Surrogate-model predictions

ordered Hf0.5Zr0.5O2 (Pc, no. 7), La–vacancy defect pair (LaZr–VZr), ordered alloy phase by estimated HSE -> binding energy Eb for (La_Zr-V_Zr)⁵⁻ formed from La_Zr⁻ + V_Zr⁴⁻ (positive if bound) -0.14 eV
α-quartz SiO2, Li–Cu defect pair (Li_Si–Cu_i) by ML-estimated HSE -> binding energy Eb for Fermi level in the middle of the gap (positive if bound) 3.93 eV
wurtzite ZnO, La–Y defect pair (LaZn–YZn) by estimated HSE -> binding energy Eb for neutral defects (positive if bound) -0.39 eV
4H-SiC, Na–H defect pair (Na_C–H_i) by ML-predicted HSE -> binding energy Eb for (Na_C-H_i)²⁺ formed from Na_C⁺ + H_i⁺ (positive if bound) 1.52 eV
wurtzite AlN (P6_3mc, no. 186), Br–O defect pair (BrN–ON) by surrogate HSE -> binding energy Eb for neutral defects (positive if bound) 0.9 eV
monoclinic HfO2 (P21/c), C on O's site next to I on O's site by ML-estimated HSE -> binding energy Eb for neutral defects (positive if bound) 3.55 eV
bixbyite In2O3 (Ia-3, no. 206), Mg–Li defect pair (Mg_In–Li_i) by ML-predicted HSE -> binding energy Eb for (Mg_In-Li_i)⁰ formed from Mg_In⁻ + Li_i⁺ (positive if bound) 0.64 eV
HfSiO4 (I4_1/amd, no. 141), As–Sn defect pair (AsHf–SnSi) by surrogate HSE -> binding energy Eb for Fermi level at the conduction band minimum (positive if bound) -1.74 eV
theta-Al2O3, Ga–Te defect pair (GaAl–TeO) by estimated HSE -> binding energy Eb for neutral defects (positive if bound) 0.3 eV
cubic diamond (C), Be–Te defect pair (BeC–TeC) by surrogate HSE -> binding energy Eb for (Be_C-Te_C)⁺ formed from Be_C⁻ + Te_C²⁺ (positive if bound) 4.53 eV
zinc-blende ZnS (F-43m, no. 216), Lu–P defect pair (LuZn–PS) by ML-predicted HSE -> binding energy Eb for (Lu_Zn-P_S)⁺ formed from Lu_Zn⁺ + P_S⁰ (positive if bound) 0.33 eV
InGaZnO4 (P2/m, no. 10), Ti–N defect pair (Ti_Zn–N_i), ordered alloy phase by ML-predicted HSE -> binding energy Eb for (Ti_Zn-N_i)⁺ formed from Ti_Zn²⁺ + N_i⁻ (positive if bound) 1.51 eV
tungstenite (WS2) (P6_3/mmc, no. 194), Na–Zr defect pair (NaW–ZrW) by estimated HSE -> binding energy Eb for (Na_W-Zr_W)²⁻ formed from Na_W⁻ + Zr_W⁻ (positive if bound) 0.51 eV
anatase TiO2, Al–C defect pair (AlTi–CO) by ML-predicted HSE -> binding energy Eb for Fermi level at the conduction band minimum (positive if bound) -0.37 eV
BN (F-43m, no. 216), In–In defect pair (InB–InB) by ML-estimated HSE -> binding energy Eb for (In_B-In_B)⁰ formed from In_B⁰ + In_B⁰ (positive if bound) -0.49 eV
wurtzite GaN (P63mc), F on N's site next to interstitial Be by surrogate HSE -> binding energy Eb for (F_N-Be_i)⁴⁺ formed from F_N²⁺ + Be_i²⁺ (positive if bound) -1.8 eV
c-Si, pair made of substitutional Pt and an interstitial vanadium atom by surrogate HSE -> binding energy Eb for Fermi level in the middle of the gap (positive if bound) 1.24 eV
beta-Si3N4 (P63/m), C on Si's site next to Te on N's site by estimated HSE -> binding energy Eb for (C_Si-Te_N)³⁻ formed from C_Si²⁻ + Te_N⁻ (positive if bound) 3.66 eV
cassiterite (SnO2), C–W defect pair (CSn–WSn) by ML-predicted HSE -> binding energy Eb for neutral defects (positive if bound) 0.65 eV
β-Ga2O3 (C2/m, no. 12), Sn–W defect pair (SnGa–WGa) by surrogate HSE -> binding energy Eb for (Sn_Ga-W_Ga)⁴⁺ formed from Sn_Ga⁺ + W_Ga³⁺ (positive if bound) -1.04 eV
Si2N2O (Cmc2_1, no. 36), B–Ga defect pair (BSi–GaSi) by ML-estimated HSE -> binding energy Eb for Fermi level at the conduction band minimum (positive if bound) -0.62 eV
monoclinic ZrO2, vacancy–vacancy defect pair (VO–VZr) by ML-estimated HSE -> binding energy Eb for Fermi level in the middle of the gap (positive if bound) 3.08 eV
molybdenite (MoS2) (P6_3/mmc, no. 194), Nb–Ni defect pair (Nb_Mo–Ni_i) by estimated HSE -> binding energy Eb for Fermi level at the valence band maximum (positive if bound) 0.54 eV
cubic CeO2, Al–N defect pair (AlCe–NO) by ML-estimated HSE -> binding energy Eb for Fermi level in the middle of the gap (positive if bound) 1.58 eV
zinc-blende CdTe (F-43m, no. 216), O–vacancy defect pair (OTe–VCd) by ML-HSE -> binding energy Eb for (O_Te-V_Cd)²⁻ formed from O_Te⁰ + V_Cd²⁻ (positive if bound) 0.32 eV
ZB GaAs, Mn–Na defect pair (MnGa–NaGa) by estimated HSE -> binding energy Eb for (Mn_Ga-Na_Ga)⁻ formed from Mn_Ga⁰ + Na_Ga⁻ (positive if bound) 0.5 eV
CaF2 (Fm-3m), Na on Ca's site next to interstitial Mn by surrogate HSE -> binding energy Eb for (Na_Ca-Mn_i)²⁺ formed from Na_Ca⁻ + Mn_i³⁺ (positive if bound) 1.97 eV
hexagonal La2O3, N–S defect pair (NO–SO) by ML-predicted HSE -> binding energy Eb for (N_O-S_O)⁺ formed from N_O⁻ + S_O²⁺ (positive if bound) 1.44 eV
2H-WSe2, Mg–N defect pair (Mg_W–N_i) by ML-estimated HSE -> binding energy Eb for neutral defects (positive if bound) 2.31 eV